Surrogate-model predictions

monoclinic hafnium oxide (P21/c), Lu_i migration, 3+ charge state / ML-estimated r²SCAN / migration barrier 2.28 eV
4H-silicon carbide, Br at the C position paired with F at the C position / ML-predicted HSE06 (remark: shallow levels aren't counted) / (3+/4+) CTL above the VBM 1.22 eV